Approximate values from a learned model for real and hypothetical materials (not calculations)

| Compound | Space group | Functional | Result |
|---|---|---|---|
| Na$_{4}$AlSb$_{2}$Ir$_{2}$Rh$_{3}$S$_{14}$ | I4/m | ML-r2SCAN shifted to the HSE06 gap | index of refraction at 589 nm 3.65 |
| Hf6NiAu2 | P-62m | ML-r2SCAN | C$_{33}$ 168 GPa |